Output of a DFT surrogate for materials that may not exist:

1. stack with a mixed oxide of radium (75%) and germanium (25%) between amorphous SiO2 and amorphous HfO2: ML-DFT-r2SCAN (remark: a learned potential made the glass; this method failed a lab check; the HfO2 is largely crystalline) Vt shift -1.008 V
2. stack with a mixed oxide of samarium (75%) and zirconium (25%) between amorphous SiO2 and amorphous HfO2: ML-DFT-r2SCAN (remark: a learned potential made the glass; this method failed a lab check; the HfO2 is largely crystalline) Vt shift -0.396 V
3. amorphous SiO2/HfO2 with an oxide layer of 75% Ge and 25% Na: ML-DFT-r2SCAN (remark: a learned potential made the glass; this method failed a lab check; the HfO2 is largely crystalline) Vt shift -0.555 V
4. stack with a mixed oxide of gadolinium (50%) and strontium (50%) between amorphous SiO2 and amorphous HfO2: ML-DFT-r2SCAN (remark: a learned potential made the glass; this method failed a lab check; the HfO2 is largely crystalline) Vt shift -0.859 V
5. amorphous SiO2/HfO2 with an oxide layer of 75% Li and 25% La: ML-DFT-r2SCAN (remark: a learned potential made the glass; this method failed a lab check; the HfO2 is largely crystalline) Vt shift -0.836 V
6. stack with a mixed oxide of vanadium (75%) and technetium (25%) between amorphous SiO2 and amorphous HfO2: ML-DFT-r2SCAN (remark: a learned potential made the glass; this method failed a lab check; the HfO2 is largely crystalline) Vt shift -0.234 V
7. amorphous SiO2/HfO2 with an oxide layer of 75% Pm and 25% Sr: ML-DFT-r2SCAN (remark: a learned potential made the glass; this method failed a lab check; the HfO2 is largely crystalline) Vt shift -0.748 V
8. amorphous SiO2/HfO2 with an oxide layer of 75% Gd and 25% V: ML-DFT-r2SCAN (remark: a learned potential made the glass; this method failed a lab check; the HfO2 is largely crystalline) Vt shift -0.342 V
9. stack with a mixed oxide of gallium (75%) and uranium (25%) between amorphous SiO2 and amorphous HfO2: ML-DFT-r2SCAN (remark: a learned potential made the glass; this method failed a lab check; the HfO2 is largely crystalline) Vt shift 0.070 V
10. amorphous SiO2/HfO2 with an oxide layer of 75% Gd and 25% Ca: ML-DFT-r2SCAN (remark: a learned potential made the glass; this method failed a lab check; the HfO2 is largely crystalline) Vt shift -0.592 V
11. stack with a mixed oxide of praseodymium (50%) and lithium (50%) between amorphous SiO2 and amorphous HfO2: ML-DFT-r2SCAN (remark: a learned potential made the glass; this method failed a lab check; the HfO2 is largely crystalline) Vt shift -0.770 V
12. SiO2/HfO2 (amorphous, oxide dipole layer with Eu/Nb = 50/50, Eu + Nb dose: 10.9×10¹⁴ atoms/cm²): ML-DFT-r2SCAN (remark: a learned potential made the glass; this method failed a lab check; the HfO2 is largely crystalline) Vt shift -0.236 V
13. stack with a mixed oxide of beryllium (75%) and niobium (25%) between amorphous SiO2 and amorphous HfO2: ML-DFT-r2SCAN (remark: a learned potential made the glass; this method failed a lab check; the HfO2 is largely crystalline) Vt shift 0.086 V
14. stack with a mixed oxide of actinium (75%) and mercury (25%) between amorphous SiO2 and amorphous HfO2: ML-DFT-r2SCAN (remark: a learned potential made the glass; this method failed a lab check; the HfO2 is largely crystalline) Vt shift -0.781 V
15. amorphous SiO2/HfO2 with an oxide layer of 50% B and 50% P: ML-DFT-r2SCAN (remark: a learned potential made the glass; this method failed a lab check; the HfO2 is largely crystalline) Vt shift -0.355 V
16. stack with a mixed oxide of tin (75%) and lanthanum (25%) between amorphous SiO2 and amorphous HfO2: ML-DFT-r2SCAN (remark: a learned potential made the glass; this method failed a lab check; the HfO2 is largely crystalline) Vt shift -0.196 V